LiMgInF6 (P321) by ML-r2SCAN -> hole mass 15.9 m_e
Ba2MgO2F2 (I4/mmm) by ML-r2SCAN -> hole mass 1.37 m_e
Sr2ZnMnO2S2 (P3m1) by ML-r2SCAN -> hole mass 5.7 m_e
beta-SrUO4 by ML-r2SCAN -> hole mass 2.34 m_e
TiGa2Sn2PbO9 (Pbam) by ML-r2SCAN -> hole mass 1.97 m_e
Cd2PaVO6 (R3) by ML-r2SCAN -> hole mass 6.4 m_e
AlHfBO5 (P-1) by ML-r2SCAN -> hole mass 2.62 m_e
AgHg2BS4 (I4/mmm) by ML-HSE06 with spin-orbit coupling where it matters, averaged at 300 K, over all directions -> mean hole mass in HSE06 0.74 mₑ